Estimates for ideal, clean interfaces

surrogate r²SCAN+rVV10 predicts that rhombohedral AgInO2 (01-12) on top of cubic CaTe (100) has a work per unit area to separate the interface into two free surfaces of 0.9 J/m2.
surrogate r²SCAN+rVV10 gives I4/mcm W2B(211) on Fm-3m KH(100) (remark: this method failed a lab check: work of separation) a work per unit area to separate the interface into two free surfaces of 1.2 J/m2.
surrogate r²SCAN+rVV10 gives Fd-3m LiGa(100) on P4/nmm ThOTe(001) (remark: this method failed a lab check: work of separation) a work per unit area to separate the interface into two free surfaces of 0.4 J/m2.
surrogate r²SCAN+rVV10 gives orthorhombic BeSiN2 (010) on top of hexagonal AgCoO2 (0001) a work per unit area to separate the interface into two free surfaces of 1.6 J/m2.
surrogate r²SCAN+rVV10 predicts that Ti(0001) on ReB2(11−20) (rhenium diboride structure) (remark: this method has passed no lab check, and failed one on pairs that react) has a reversible work per unit area to separate the interface into two free surfaces of 6.1 J/m2.
surrogate r²SCAN+rVV10 gives Fd-3m Ti2C(100) on Pm-3m NbO(100) a work per unit area to separate the interface into two free surfaces of 5.2 J/m2.
surrogate r²SCAN+rVV10 predicts that an Os (0001) coating on V2C (110) (ζ-Fe2N structure) (remark: this method has passed no lab check, and failed one on pairs that react) has a reversible work per unit area to separate the interface into two free surfaces of 5.3 J/m2.
surrogate r²SCAN+rVV10 gives Im-3m Ir3Ge7(110) on Fd-3m MgSc2S4(110) (remark: this method failed a lab check: work of separation) a work per unit area to separate the interface into two free surfaces of 1 J/m2.
surrogate r²SCAN+rVV10 gives C2/m MgV2O6(001) on F-43m AlP(110) a work per unit area to separate the interface into two free surfaces of 0.7 J/m2.
surrogate r²SCAN+rVV10 predicts that tetragonal NbAs (103) on top of tetragonal FeNi (100) has a work per unit area to separate the interface into two free surfaces of 2.9 J/m2.
surrogate r²SCAN+rVV10 gives P63/m Si3N4(0001) on Fm-3m BaF2(111) a work per unit area to separate the interface into two free surfaces of 2.1 J/m2.
surrogate r²SCAN+rVV10 gives orthorhombic WP2 (021) on top of hexagonal Zr5Si3 (10-11) a work per unit area to separate the interface into two free surfaces of 3.4 J/m2.
surrogate r²SCAN+rVV10 predicts that an Au (001) coating on CaO (001) (rock salt structure) (remark: this method failed a lab check: a work of adhesion's change between two substrates) has a reversible work per unit area to separate the interface into two free surfaces of 0.9 J/m2.
surrogate r²SCAN+rVV10 gives P6/mmm YB2(10-10) on Fm-3m TbTe(100) a work per unit area to separate the interface into two free surfaces of 1.9 J/m2.
surrogate r²SCAN+rVV10 predicts that F-43m InSb(100) on P42/mnm MgF2(100) has a work per unit area to separate the interface into two free surfaces of 0.3 J/m2.
surrogate r²SCAN+rVV10 gives hexagonal Nb5N6 (10-12) on top of tetragonal TiAl3 (101) a work per unit area to separate the interface into two free surfaces of 3.4 J/m2.